According to ML-r2SCAN+rVV10 shifted to the HSE06 gap, C4 N4 Sn1 (P2₁2₁2₁, orthorhombic) has a Δn(589 nm) of 0.160.